# Estimates from a network trained on simulations for possibly hypothetical materials

BiF5Zn (C2/c), (010) facet, from the bulk band edges by ML-DFT (r2SCAN) -> ionization potential 8.0 eV
F7InPd2 (C2221), (310) facet, from the bulk band edges by ML-DFT (r2SCAN) -> ionization potential 7.4 eV
B3H12NP2 (Amm2), (001) facet, from the bulk band edges by ML-DFT (r2SCAN) -> ionization potential 6.7 eV
C16H13ClO3 (P-1), (001) facet, from the bulk band edges by ML-hybrid DFT (HSE06) -> ionization potential 5.9 eV
CrO5Ra3 (I4/mcm), (112) facet, from the bulk band edges by ML-r2SCAN+U -> ionization potential 2.0 eV
barium orthoborate (R-3c), (01-12) facet, from the bulk band edges by ML-hybrid DFT (HSE06) -> ionization potential 5.3 eV
Bi3LaO6 (P2/m), (20-1) facet, from the bulk band edges by ML-hybrid DFT (HSE06) -> ionization potential 5.5 eV
hafnium(IV) silicate (I41/a), (001) facet, from the bulk band edges by ML-hybrid DFT (HSE06) -> ionization potential 8.9 eV
AcLa3O14Ti4 (R-3m), (0001) facet, from the bulk band edges by ML-r2SCAN+U -> ionization potential 5.9 eV
CdMg4S5 (P3m1), (10-14) facet, from the bulk band edges by ML-hybrid DFT (HSE06) -> ionization potential 6.5 eV
Nb2Ni2O7 (C2/m), (10-1) facet, from the bulk band edges by ML-r2SCAN+U -> ionization potential 7.7 eV
O6RhSr2Ta (Fm-3m), (111) facet, from the bulk band edges by ML-DFT (r2SCAN) -> ionization potential 4.1 eV
Br2F10Ge (P21/c), (102) facet, from the bulk band edges by ML-r2SCAN+rVV10 -> ionization potential 9.4 eV
SrCr2(P2O7)2 (P-1), (010) surface, from the bulk band edges by ML-r2SCAN+U -> ionization potential 6.4 eV
GaPb2SbSe5 (Pnma), (211) facet, from the bulk band edges by ML-hybrid DFT (HSE06) -> ionization potential 5.7 eV
CoO4V (C2/c), (111) facet, from the bulk band edges by ML-hybrid DFT (HSE06) -> ionization potential 8.8 eV